Crystal, Space group, Functional, Average electron effective mass [m0]
Rb2NbSe2S, "C2/m, no. 12", ML-r2SCAN+rVV10, 1.61
Ba2ScInNi2O8, "Ima2, no. 46", ML-r2SCAN+rVV10, 1.37
In3SiPSeS3, P4bm, ML-r²SCAN, 0.40
CdSe, P-3, ML-r²SCAN, 0.124
AcMgGeCl, R-3m, ML-r2SCAN+rVV10, 0.51
CuOsCl6, "C2/m, no. 12", ML-r2SCAN+U+rVV10, 5.8
ScPuO3, "Pnma, no. 62", ML-r2SCAN+U, 9.1
Ba2SrRe2N6, "C2/m, no. 12", ML-r²SCAN, 1.16
HfBeHg3Se2F8, "P-3m1, no. 164", ML-r2SCAN+rVV10, 0.57
C23H29O4As, "P1, no. 1", ML-r2SCAN+rVV10, 8.2
La12As7H19O15, Ibam, ML-r2SCAN+rVV10, 1.69
MgBeAg4Ge2S8, "Pmn2_1, no. 31", "ML-HSE06 with spin-orbit coupling where it matters, over all directions", 0.265
Rb2Cr4O7, "P2_1/m, no. 11", ML-r2SCAN+U, 4.4
Si10H13NO4, "P-1, no. 2", ML-r2SCAN+rVV10, 2.52
CeNiTeO6, "P4_2nm, no. 102", ML-r2SCAN+U, 32
Ge2SiS6, "C2/c, no. 15", ML-r2SCAN+rVV10, 0.84
LiNb(PO4)F, "P-1, no. 2", ML-r2SCAN+U, 4.4
Y2Te3O12, Pbcn, ML-r²SCAN, 0.63
SrH(OH), "P2_1/m, no. 11", ML-r²SCAN, 0.77
KPaAs2O8, P-3m1, ML-r²SCAN, 7.9
GdYO2(O2), "Cm, no. 8", ML-r²SCAN, 2.05
YGaF6, "Fm-3m, no. 225", ML-r²SCAN, 0.59
Sc3Sn3W2Au3Se15, "Pnma, no. 62", ML-r2SCAN+rVV10, 0.85
MnAlCo3RhSe7, Cmcm, ML-r²SCAN, 1.69
Be4CdPo4Te, "P2_1/m, no. 11", ML-r²SCAN, 0.36
FePoBr6, P-1, ML-r2SCAN+U+rVV10, 1.34
SmCdVO5, "P2_1/c, no. 14", ML-r²SCAN, 3.9
Rb2CaP4O12, "P-1, no. 2", ML-r²SCAN, 0.53
GeSb2Se7, "P1, no. 1", ML-r²SCAN, 0.72
Hf2N2Te, "P-1, no. 2", ML-r²SCAN, 0.73
C9H7LiO7, "P-1, no. 2", ML-r2SCAN+rVV10, 6.4
Sr4TmBiP2O13, P21/c, "ML-HSE06 with spin-orbit coupling where it matters, over all directions", 1.18